compound  symmetry  theory  remark  result
film of ZrOs on c-BN(110)  -  ML-r²SCAN with HSE06 band edges  this method failed a lab check  φ$_{Bn}$ 2.91 eV
Au$_8$Ag$_{16}$GaNb$_2$S$_6$  Immm  ML-r²SCAN  -  bare plasma frequency ω$_{pl}$ 2.89 eV